# Surrogate-model predictions for known or invented materials

formula  method  remark  work of separation [J m⁻²]
bilayer NiAsHO3  ML-r2SCAN+rVV10  this method failed a lab check  0.300
PtSeO$_3$ in bilayer form  ML-r2SCAN+rVV10  this method failed a lab check  0.419
TiTaS$_4$ in bilayer form  ML-r2SCAN+rVV10  this method failed a lab check  0.339
WCu$_2$Se$_4$ in bilayer form  ML-r2SCAN+rVV10  this method failed a lab check  0.311
MoNCl$_3$ in bilayer form  ML-r2SCAN+rVV10  this method failed a lab check  0.161
MnTiTe$_3$ in bilayer form  ML-r2SCAN+rVV10  this method failed a lab check  0.337
bilayer Bi2Te2S  ML-r2SCAN+rVV10  this method failed a lab check  0.289
bilayer HfNBr (group 59)  ML-r2SCAN+rVV10  this method failed a lab check  0.254
CaBiS$_3$ in bilayer form  ML-r2SCAN+rVV10  this method failed a lab check  0.347
Ta$_2$CS$_2$ in bilayer form  ML-r2SCAN+rVV10  this method failed a lab check  0.385
NbPdTe$_5$ in bilayer form  ML-r2SCAN+rVV10  this method failed a lab check  0.357
HfTeS$_4$ in bilayer form  ML-r2SCAN+rVV10  this method failed a lab check  0.256